Predictions of a model fitted to DFT for materials that may not exist (not first-principles results).

When Ba2FeWO6 [#166] is calculated with ML-r2SCAN+U, the mean phonon frequency is 296 cm-1.